Estimated by a model fitted to DFT

The P–vacancy pair moving on the Hf sublattice in polar orthorhombic hafnium dioxide (-3 charge state) was studied in estimated r2SCAN, where its migration barrier equals 3.56 eV.
Migration of the I interstitial in monoclinic zirconium oxide (-1 charge state) was studied in estimated r2SCAN, where its migration barrier equals 1.8 eV.
Migration of the Mn interstitial in zinc-blende indium(III) phosphide (+3 charge state) was studied in ML-r2SCAN, where its migration barrier equals 1.18 eV.
Ge migration by the vacancy mechanism in ZnTe [F-43m] (zinc-blende, on Zn's site, paired with a vacancy of Zn, charge 0) was studied in surrogate r2SCAN, where its migration barrier equals 1.7 eV.
Within ML-estimated HSE06, migration of the B interstitial in rhombohedral lanthanum aluminum oxide (-1 charge state) is found to have a migration barrier of 1.85 eV.
Pt migration by the interstitial mechanism in Si3N4 [P63/m] (β-phase, charge +1) was studied in ML-predicted r2SCAN, where its migration barrier equals 0.47 eV.
Within ML-estimated r2SCAN, migration of the Ga interstitial in orthorhombic disilicon dinitride oxide (+3 charge state) is found to have a migration barrier of 0.76 eV.
Within ML-predicted r2SCAN, Si migration by the vacancy mechanism in Al2O3 [C2/m] (θ-phase, on O's site, paired with a vacancy of O, charge +2) is found to have a migration barrier of 2.61 eV.